{"compound": "chalcopyrite BeGeAs₂", "system": "substitutional Al impurity at the Be site, in the growth that favours it most", "method": "ML-r2SCAN with HSE06 band edges", "remark": "further charges may be stable", "midgap formation energy [eV]": 0.54}
{"compound": "RhSnS", "space_group": "P2₁/c, no. 14", "system": "substitutional Br impurity at the S site, in the growth that favours it most", "method": "ML-r2SCAN with HSE06 band edges", "remark": "further charges may be stable", "midgap formation energy [eV]": 1.42}
{"compound": "SrPrBeTaO₆", "space_group": "Pc, no. 7", "system": "Pr vacancy defect, in the growth that favours it most", "method": "ML-r2SCAN with HSE06 band edges", "remark": "further charges may be stable", "midgap formation energy [eV]": 1.03}
{"compound": "Li₃Mg₂Zn₇In₃Se₂S₁₃", "space_group": "P1, no. 1", "system": "substitutional Cl impurity at the S site", "method": "an ML model of the study of a defect (r2SCAN, against HSE06's band edges)", "remark": "further charges may be stable", "defect formation energy for a midgap Fermi level, minimized over the allowed atomic chemical potentials [eV]": 0.40}
{"compound": "ZnB₂Se₄", "space_group": "I4̄, no. 82", "system": "antisite Zn on the B sublattice, in the growth that favours it most", "method": "ML-r2SCAN with HSE06 band edges", "remark": "further charges may be stable", "midgap formation energy [eV]": -0.07}
{"compound": "Y₆WO₁₂", "space_group": "R3̄, no. 148", "system": "substitutional Pt impurity at the O site, in the growth that favours it most", "method": "ML-r2SCAN with HSE06 band edges", "remark": "further charges may be stable", "midgap formation energy [eV]": 2.95}
{"compound": "SrCuTeF", "space_group": "P4/nmm", "system": "Y on Sr's site, in the growth that favours it most", "method": "ML-r2SCAN with HSE06 band edges", "remark": "further charges may be stable", "midgap formation energy [eV]": 1.89}
{"compound": "Fr₂Zn₃S₄", "space_group": "Ibam, no. 72", "system": "substitutional Mg impurity at the Zn site, in the growth that favours it most", "method": "ML-r2SCAN+rVV10 with HSE06 band edges", "remark": "further charges may be stable", "midgap formation energy [eV]": 0.03}